Estimated by a model fitted to DFT

Within ML-estimated r²SCAN+rVV10, cubic Mo₃Si(110) on top of rhombohedral KDyS₂(101̄4) (remark: this method failed a lab check: work of separation) is found to have a work of separation of 1.75 J/m².